Estimates for ideal, clean interfaces

PdHg (101)/Ag4SiO4 (101) interface
functional: ML-predicted r²SCAN+rVV10
remark: this method failed a lab check: work of separation
work of separation per unit area: 1.41 J/m²

Ag2BaS2 (10-11)/FeAs2 (101) interface
functional: ML-predicted r²SCAN+rVV10
work of separation per unit area: 0.78 J/m²

Co2MnGe (110)/Sr2PdO3 (001) interface
functional: ML-predicted r²SCAN+rVV10
remark: this method failed a lab check: work of separation
work of separation per unit area: 1.31 J/m²

GdTaO4 (001)/NdGaO3 (100) interface
functional: ML-predicted r²SCAN+rVV10
work of separation per unit area: 2.12 J/m²

BaSiN2 (010)/SrCeN2 (10-14) interface
functional: ML-predicted r²SCAN+rVV10
work of separation per unit area: 0.65 J/m²

PaAs (100)/NbP (001) interface
functional: ML-predicted r²SCAN+rVV10
work of separation per unit area: 3.41 J/m²

P63/mmc Tm(0001) on Pm-3m HoTl(111)
functional: ML-predicted r²SCAN+rVV10
work of separation per unit area: 2.34 J/m²

TiSi2 (111) [Fddd]/LaOCl (001) interface
functional: ML-predicted r²SCAN+rVV10
remark: this method failed a lab check: work of separation
work of separation per unit area: 0.27 J/m²

Pm-3n V3Ge(100) on F-43m ZrCoBi(110)
functional: ML-predicted r²SCAN+rVV10
remark: this method failed a lab check: work of separation
work of separation per unit area: 2.68 J/m²

P4/mmm CoPt(100) on P63/mmc Cd(10-10)
functional: ML-predicted r²SCAN+rVV10
work of separation per unit area: 2.81 J/m²

Cu3Au (100)/YIr2 (111) interface
functional: ML-predicted r²SCAN+rVV10
work of separation per unit area: 3.28 J/m²

Pt(111) on W2C(101) (ζ-Fe2N structure)
functional: ML-predicted r²SCAN+rVV10
remark: this method has passed no lab check, and failed one on pairs that react
interface separation energy: 4.49 J/m²

LaSb (100)/RuO2 (110) interface
functional: ML-predicted r²SCAN+rVV10
work of separation per unit area: 2.38 J/m²

trigonal La2O3 (01-11)/Ho2O3 (110) interface
functional: ML-predicted r²SCAN+rVV10
work of separation per unit area: 1.55 J/m²

LiZn (110)/In (001) interface
functional: ML-predicted r²SCAN+rVV10
work of separation per unit area: 1.52 J/m²

Fe (110)/TbHg (111) interface
functional: ML-predicted r²SCAN+rVV10
work of separation per unit area: 3.04 J/m²

MgTiO3 (10−14) with an Al3Sc (111) overlayer
functional: ML-predicted r²SCAN+rVV10
remark: this method failed a lab check: a work of adhesion's change between two substrates
interface separation energy: 1.17 J/m²

Zr (0001)/KLaTe2 (0001) interface
functional: ML-predicted r²SCAN+rVV10
remark: this method failed a lab check: work of separation
work of separation per unit area: 0.47 J/m²

Sc5Ge3 (0001)/K2PdCl6 (111) interface
functional: ML-predicted r²SCAN+rVV10
remark: this method failed a lab check: work of separation
work of separation per unit area: 2.85 J/m²

PtSn (10-11)/PdS (001) interface
functional: ML-predicted r²SCAN+rVV10
remark: this method failed a lab check: work of separation
work of separation per unit area: 2.02 J/m²

IrGe (001)/BaPd (111) interface
functional: ML-predicted r²SCAN+rVV10
work of separation per unit area: 1.97 J/m²

P4/mmm PdHg(101) on R-3m NaYS2(0001)
functional: ML-predicted r²SCAN+rVV10
remark: this method failed a lab check: work of separation
work of separation per unit area: 0.44 J/m²

Co2FeAl (111)/NiSi (001) interface
functional: ML-predicted r²SCAN+rVV10
work of separation per unit area: 4.39 J/m²

graphite-type C (0001) with a W (110) overlayer
functional: ML-predicted r²SCAN+rVV10
remark: this method failed its lab check
interface separation energy: 0.67 J/m²